Sn3TeS2 [Pnma, orthorhombic], temperature: 300 by ML-r2SCAN+rVV10 → κL (avg., isotopically pure, 300 K, r2SCAN-BTE) 1.2 W m-1 K-1
K2GaBTe4 [I-4, tetragonal] by ML-r2SCAN → κL (avg., isotopically pure, 300 K, r2SCAN-BTE) 0.5 W m-1 K-1
Cs2SiAs2 [Ibam, orthorhombic] by ML-r2SCAN → κL (avg., isotopically pure, 300 K, r2SCAN-BTE) 1.1 W m-1 K-1
CuAlO2 [P6_3/mmc, hexagonal], at 300 K by ML-r2SCAN → kL (no isotope scattering) 63 W m-1 K-1
ZrTiIr2As2 [Pm, monoclinic], temperature: 300 by ML-r2SCAN → κL (avg., isotopically pure, 300 K, r2SCAN-BTE) 13 W m-1 K-1
Li2MnSnS4 [Pna2_1, orthorhombic], at 300 K by ML-r2SCAN → kL (no isotope scattering) 6 W m-1 K-1
CuAl3O5 [P-1, triclinic], at 300 K by ML-r2SCAN → kL (no isotope scattering) 20 W m-1 K-1
Mn2Al4Bi2Te3Se8 [Fd-3m, cubic], at 300 K by ML-r2SCAN → kL (no isotope scattering) 1.5 W m-1 K-1
Lu7ScMn8As8O8 [P6_3mc, hexagonal], at 300 K by ML-r2SCAN → kL (no isotope scattering) 2.9 W m-1 K-1
Li8SiO6 [P6_3cm, hexagonal], at 300 K by ML-r2SCAN → kL (no isotope scattering) 9 W m-1 K-1
CuOF [P2_1, monoclinic], at 300 K by ML-r2SCAN+U → kL (no isotope scattering) 10 W m-1 K-1
In2Ag2TeSeS2 [I2_12_12_1, orthorhombic], at 300 K by ML-r2SCAN+rVV10 → kL (no isotope scattering) 0.5 W m-1 K-1
Pb2BiAuS4 [Cm, monoclinic], at 300 K by ML-r2SCAN+rVV10 → kL (no isotope scattering) 0.8 W m-1 K-1
LiAlB4C4 [Cmce, orthorhombic], at 300 K by ML-r2SCAN → kL (no isotope scattering) 40 W m-1 K-1
Sr3GeS4 [P3m1, trigonal], temperature: 300 by ML-r2SCAN+rVV10 → κL (avg., isotopically pure, 300 K, r2SCAN-BTE) 2.1 W m-1 K-1
Sr2V2O7 [P-1, triclinic], at 300 K by ML-r2SCAN → kL (no isotope scattering) 1.5 W m-1 K-1